tetragonal ZrSiO4 [I41/a, No. 88], (101) facet, from the bulk band edges | ML-HSE06 | valence band maximum below the vacuum level 7.68 eV